Surrogate-model predictions for materials that may not exist (not first-principles results):

ML-r2SCAN shifted to the HSE06 gap predicts that orthorhombic LaInSe2F2 (Iba2, #45) has a real part of the complex refractive index at 589 nm of 2.6.

ML-r²SCAN predicts that orthorhombic AuHgInS4 (Imma, #74) (temperature: 300 K) has a four-phonon share of heat-carrying phonon scattering in per cent of 18.

ML-HSE06 + SOC gives In0.125Al0.4375Ga0.4375Sb/GaSb on GaAs0.9375Sb0.0625(110) an estimated band gap Eg of the first layer of 0.41 eV.

ML-HSE06 predicts that monoclinic ZnTiSiO5 (P2_1/c, #14) has an estimated lowest direct bandgap of 4.8 eV.

ML-r²SCAN predicts that monoclinic Y2Nb (C2/m, #12) has a spectral width of the hyperbolic regime of 0.00 eV.

ML-r²SCAN predicts that hexagonal Ti2O2Cu2ZnAl (P-6, #174) has a negative ratio of transverse to axial strain of 0.32.

ML-r²SCAN predicts that orthorhombic Pu3Zn12Ir2Ru (Cmcm, #63) has an ε2^inter(1.25 eV) of 37.

ML-r2SCAN with HSE06 band edges predicts that chlorine substituting for oxygen (Cl_O) in orthorhombic MgZn2O3 (Imm2, #44) (optimal growth conditions for forming the defect) (remark: further charges may be stable) has an E_f(q = 0, EF = E_VBM) of 1.6 eV.

ML-r²SCAN predicts that orthorhombic Li3Ba2TaN4 (Pnnm, #58) has a zero-point energy (ZPE) of 60 meV/atom.

ML-r2SCAN+rVV10 predicts that TiAl(101) on Ni2B(112) (CuAl2 structure) (remark: this method failed a lab check) has a work of adhesion (capped at twice the metal surface energy) of 4.2 J/m^2.

ML-r2SCAN+U gives monoclinic CuBa11Ni12O24 (Cm, #8) an energy gain of the FM state over the most stable alternative spin configuration of -9 meV per magnetic atom.

ML-r²SCAN gives monoclinic Ag2AlSn (Pm, #6) an ε2^inter(5 eV) of 3.2.